Estimated by a model fitted to DFT

Ta2B(101) on top of MoSe2(0001) / estimated r2SCAN+rVV10 (remark: this method failed a lab check: work of separation) / separation work: 1.41 J/m^2
interface between Cu(111) and Si-ended CoSi(111) / estimated r2SCAN+rVV10 (remark: this method has passed no lab check, and failed one on pairs that react) / ideal work of separation (W_sep): 3.19 J/m^2
Ru(10-11) on top of CaAg(010) / estimated r2SCAN+rVV10 / separation work: 2.77 J/m^2
Co2AlSi2(0001) on top of ZrRh3(100) / estimated r2SCAN+rVV10 / separation work: 4.62 J/m^2